Machine-learning estimates, not calculations

Compound; Symmetry; System; Method; Migration barrier [eV]
HfO2; P21/c; Si migration by the interstitial mechanism, monoclinic, charge +2; ML-estimated r2SCAN; 2.69